Estimates, from a fitted model

Columns: ML-estimated volume per atom [Å³/atom]; ML-estimated point of fusion [K]
H7RuC7Br5 | 15.8 476
CdBi6H2S8I6 | 28 802
tetragonal CoOSb2Sr3 (I4mm) | 27 1456
rubidium niobium sulfide (RbNbS3) | 26 1156
AgBi2Se3F | 23 947
H0.138Li0.322O2V | 10.0 1543
La5Ge2AgS5O7 | 18.1 1746
La4P6O21 | 13.3 1520